Surrogate-model predictions

In replacing a Hf atom paired with a N interstitial in monoclinic HfO2 (P21/c) was studied in estimated HSE06, where its energy lowering upon pairing, In_Hf(-1) + N_i(+3) → In_Hf–N_i(+2) equals 1.35 eV.
The Co interstitial immediately neighbouring an extra Be atom between lattice sites in cubic Y2O3 (Ia-3) was studied in estimated HSE06, where its fixed-charge binding energy for Be_i(+2) + Co_i(+2) → Be_i–Co_i(+4) equals -1.11 eV.
Zr at an Al site paired with a C_i interstitial in α-Al2O3 was studied in ML-estimated HSE06, where its binding energy for Zr_Al(+1) + C_i(-1) → Zr_Al–C_i(0) equals 1.78 eV.
Mg occupying one Ga site as a nearest neighbour of the Ta_In substitutional defect in InGaZnO4 (P2/m) (an ordered alloy) was studied in surrogate HSE06, where its binding energy evaluated at the conduction band's bottom equals 0.69 eV.
C on the As sublattice and the In-on-Ga substitution side by side in zinc-blende GaAs (F-43m) was studied in ML-HSE06, where its binding energy with the Fermi level at the valence band's top equals 0.07 eV.
Within ML-estimated HSE06, the complex formed by the vanadium interstitial and the Si vacancy in α-quartz silica is found to have a pairing energy for EF = Ev + Eg/2 (positive means attraction) of 5.83 eV.
Within estimated HSE06, Cu on Sc's site next to P on Sc's site in cubic Sc2O3 (Ia-3) is found to have a pair binding energy at total charge +3 of 0.46 eV.
Interstitial N as a nearest neighbour of Y substituting for Si in beta-Si3N4 (P63/m) was studied in surrogate HSE06, where its binding energy evaluated at mid-gap equals 0.16 eV.
Within ML-estimated HSE06, substitutional cobalt on the germanium sublattice next to a fluorine atom occupying a germanium site in zinc-blende SiGe (an ordered alloy) is found to have a binding energy at E_F = the valence band's top of 0.44 eV.
The Be_Ga-K_Ga pair in β-Ga2O3 was studied in ML-predicted HSE06, where its binding energy (Fermi level at mid-gap) equals 0.12 eV.
Within surrogate HSE06, the As_Hf-V_O complex in Hf0.5Zr0.5O2 in hafnia's polar orthorhombic form, with Hf and Zr in alternate (001) planes is found to have a fixed-charge binding energy for As_Hf(+1) + v_O(+2) → As_Hf–v_O(+3) of 0.63 eV.
Within estimated HSE06, interstitial Fe next to interstitial Li in GaSb-I is found to have a complex binding energy, Fe_i(+1) + Li_i(+1) → Fe_i–Li_i(+2) of -0.1 eV.
Within ML-predicted HSE06, the Mn_Al-Y_Al complex in wurtzite AlN (P63mc) is found to have a binding energy of the complex formed via Mn_Al(0) + Y_Al(0) → Mn_Al–Y_Al(0) of 0.21 eV.
Within surrogate HSE06, As on C's site next to Se on C's site in C (Fd-3m) is found to have a reaction energy gain for As_C(+1) + Se_C(+2) → As_C–Se_C(+3) of -3.57 eV.
The Hf_O-Mg_Si pair in hafnon, HfSiO4 was studied in ML-estimated HSE06, where its pair binding energy at total charge -4 equals -0.98 eV.
Titanium on the germanium site beside sulfur replacing a germanium atom in germanium was studied in ML-HSE06, where its binding energy (positive if they attract) (Fermi level at the conduction band's bottom) equals 0.8 eV.
Within estimated HSE06, boron replacing a zirconium atom next to tantalum replacing a zirconium atom in m-ZrO2 is found to have a binding energy in the neutral charge state of 3.96 eV.
Within surrogate HSE06, the nearest-neighbour pair of Be at a site normally held by C and P on the Si sublattice in 4H-SiC (P63mc) is found to have a binding energy evaluated at the valence band's top of 0.82 eV.
The Cl_N substitutional defect next to interstitial Ga in wurtzite GaN (P63mc) was studied in estimated HSE06, where its energy released by the reaction Cl_N(+2) + Ga_i(+1) → Cl_N–Ga_i(+3) equals -1.08 eV.
A complex of C at a Sn site and C substituting for Sn in rutile SnO2 was studied in estimated HSE06, where its binding energy associated with C_Sn(+1) + C_Sn(+2) → C_Sn–C_Sn(+3) equals 1.57 eV.
Within ML-predicted HSE06, one Li atom in an interstitial position immediately neighbouring a single Mo atom replacing Zn in zinc-blende ZnS is found to have a binding energy of the neutral pair of 1.07 eV.
Sn occupying one Ti site in the first coordination shell of an extra Be atom between lattice sites in rutile TiO2 (P42/mnm) was studied in surrogate HSE06, where its association energy for Sn_Ti(0) + Be_i(+2) → Sn_Ti–Be_i(+2) equals 0 eV.
B on W's site next to Si on W's site in 2H-WSe2 (P63/mmc) was studied in ML-HSE06, where its neutral complex dissociation energy equals 0.41 eV.
The nearest-neighbour pair of the In-on-Mg substitution and Ga at a site normally held by Mg in rock-salt MgO was studied in ML-predicted HSE06, where its stabilization energy of the pair in Ga_Mg(-1) + In_Mg(0) → Ga_Mg–In_Mg(-1) equals 0.26 eV.
Within ML-estimated HSE, the vanadium interstitial paired with a substitutional In impurity in c-silicon is found to have a binding energy (positive if they attract) (In_Si(-1) + vanadium_i(+2) → In_Si–vanadium_i(+1)) of 1.12 eV.
Si replacing a Ge atom paired with a Cl interstitial in hexagonal GeO2 was studied in estimated HSE06, where its stabilization energy of the pair in Si_Ge(0) + Cl_i(0) → Si_Ge–Cl_i(0) equals 0.21 eV.
Within estimated HSE06, a single Be interstitial next to one Al atom in place of a host Zn atom in wurtzite ZnO is found to have a binding energy (positive if they attract) (Al_Zn(+1) + Be_i(+2) → Al_Zn–Be_i(+3)) of -1.15 eV.